These calculated values have been blurred a little, so none is exact

Formula	Symmetry	Case	Functional	Remark	Result
α-Al2O3	-	Zn-on-Al substitution next to F substituting for O	approximate HSE06	-	energy released by the reaction F_O(+1) + Zn_Al(0) → F_O–Zn_Al(+1) 0.73 eV
o-HfO2	Pca21	La on Hf's site next to Sc on Hf's site	approximate HSE06	-	complex binding energy for total charge -2 0.28 eV
4H-SiC	-	C_i-O_i pair	approximate HSE06	-	energy gain upon C_i(+1) + O_i(0) → C_i–O_i(+1) 2.92 eV
monoclinic ZrO2	P21/c	C_O-N_O complex	approximate HSE06	C_O(+6) may not be converged; a level of C_O–N_O may be missing	energy gain upon C_O(+6) + N_O(-1) → C_O–N_O(+5) 2.88 eV
HfZrO4	Pc	Sc on Hf's site next to Ta on Hf's site, an ordered alloy	approximate HSE06	some electrons of Sc_Hf–Ta_Hf(-4) may be the host's own; some electrons of Ta_Hf(-3) may be the host's own	fixed-charge binding energy (q = -4) -0.23 eV
wurtzite AlN	-	complex of one Y atom in place of a host Al atom and Hf occupying one Al site at nearest-neighbour separation	approximate HSE06	-	+1/0 transition level relative to the CBM (downward) 0.97 eV
diamond-cubic Si	Fd-3m, no. 227	interstitial vanadium diffusion, charge state +2, unpaired electrons: 3	approximate DFT-HSE06	-	E_m (3D) 1.37 eV